ML-r2SCAN+rVV10 gives GeMg$_3$Te$_4$ in I4$_1$/a, tetragonal an elastic constant (C66) of 14.3 GPa.
ML-r2SCAN+U shifted to the HSE06 gap predicts that Mn2TiO4 in Imma has a direct absorption at 589 nm of 0.1 per μm.
ML-r2SCAN shifted to the HSE06 gap gives K2MgO2 in C2/m a Abbe number of 29.2.
ML-r2SCAN meta-GGA predicts that Co$_2$IrNi$_3$ in Cmmm, orthorhombic has an absorption of a small sphere in water (700 to 1350 nm) of 3.22 μm²/μm³.